# Values estimated by a neural network (not simulated directly)

F4InGe (space group P2_1/m) / ML-r²SCAN / ΔHf: -2.33 eV per atom
ZrC2N4 (space group C2/m) / ML-r²SCAN / ΔHf: -0.54 eV per atom
Ga3SbSe6 (space group C2/m) / ML-r²SCAN+rVV10 / ΔHf: -0.53 eV per atom
Tc3SeI3Cl4 (space group P3m1) / ML-rev-vdW-DF2 / ΔHf: -0.55 eV per atom
C4H17Os2O12P3Fe2 (space group Pc) / ML-r²SCAN+rVV10 / ΔHf: -0.95 eV per atom
Tm4(Te4O10)(SO4)4 (space group P-1) / ML-r²SCAN / ΔHf: -2.11 eV per atom
K2PtO3 (space group C2/c) / ML-r²SCAN / ΔHf: -1.23 eV per atom
AgCa2O4 (space group Fd-3m) / ML-r²SCAN / ΔHf: -1.82 eV per atom
Ca14Co7Re3Ge21 (space group Cmmm) / ML-r²SCAN / ΔHf: -0.46 eV per atom
Si3Sb2Se12S3 (space group Pmma) / ML-r²SCAN+rVV10 / ΔHf: -0.34 eV per atom
Pu6TaO12 (space group R-3) / ML-r²SCAN / ΔHf: -3.53 eV per atom
Gd4Si3S12 (space group R3c) / ML-r²SCAN / ΔHf: -1.60 eV per atom
Sn3Ga2 (space group I4/mmm) / ML-r²SCAN / ΔHf: 0.19 eV per atom
Hf3Se5 (space group P31m) / ML-r²SCAN+rVV10 / ΔHf: -1.49 eV per atom
Si2P2O7 (space group P-1) / ML-HSE06 / ΔHf: -2.33 eV per atom
TiNi8Ga3 (space group P2/m) / ML-r²SCAN / ΔHf: -0.35 eV per atom